1. Ca4TeO7 [F-43m]: ML-DD-r2SCANH with spin-orbit coupling estimated bandgap energy 5.78 eV
2. tetragonal Rb2SrU2O7 [No. 139]: ML-HSE06 hybrid DFT estimated bandgap energy 3.82 eV